{"formula": "potassium hafnium silver oxide KHfAgO3", "sg": "P2_1/m", "xc": "ML-HSE06", "predicted minimum direct energy gap [eV]": 3.71}
{"formula": "BaSr2LiZr5Ta3O21", "sg": "P1", "xc": "ML-r²SCAN", "predicted minimum direct energy gap [eV]": 3.87}
{"formula": "Bi4S3Se3", "sg": "R3m", "xc": "ML-HSE06+D3", "predicted minimum direct energy gap [eV]": 0.92}
{"formula": "LaPoBr", "sg": "Pmma", "xc": "ML-HSE06", "predicted minimum direct energy gap [eV]": 1.41}